Surrogate-model predictions

monoclinic hafnium zirconate (space group Pc), complex formed by the O self-interstitial and Na in an interstitial position, atomically ordered alloy
functional: surrogate hybrid DFT (HSE06)
remark: shallow levels aren't counted
(−/3−) defect level below the bottom of the conduction band: 0.11 eV